Estimates, from a fitted model

ML-estimated band gap energy [eV]
Bi3S2NO11, 3.61
Ag2Mo0.9S0.1O4, 3.31
Cs4CdI6, 4.22
Zn0.7Co0.3Cr2O4, 2.84
As2P3O9, 5.27
RbNa2(ClO3)3 (space group P1), 7.54
SrMg5Al2NiO10, 4.31
TlV1.88P0.12AgO6, 2.16
Rb2CdGeS4, 3.19
Ba3In0.2Sc0.8O4Cl, 4.57
SmTaSe4, 0.86
IN, 2.05
EuErCuSe0.1S2.9, 1.91
CsLuTe3Zn (space group Cmcm), 1.78
Dy4TiTe0.5Se3.5O4, 0.25
ScClO (space group P4/nmm), 5.75